Estimated by a model fitted to DFT

surrogate HSE06 predicts that a nearest-neighbor pair of a K_i interstitial and a Fe interstitial in wurtzite AlN (remark: shallow levels aren't counted) has a +1/-1 level relative to the VBM of 5.29 eV.
ML-estimated HSE06 gives interstitially diffusing Mn in the +4 charge state in θ-Al2O3 a diffusion barrier of 1.62 eV.
estimated HSE06 predicts that the 1NN complex of interstitial Cu with an extra Ni atom between lattice sites in monoclinic HfO2 in P21/c has a pair binding energy (Cu_i(-1) + Ni_i(-2) → Cu_i–Ni_i(-3)) of 0.42 eV.
ML-predicted HSE06 gives substitutional Ge on the C sublattice next to interstitial C in 4H-SiC a complex binding energy, Ge_C(0) + C_i(+1) → Ge_C–C_i(+1) of 0.57 eV.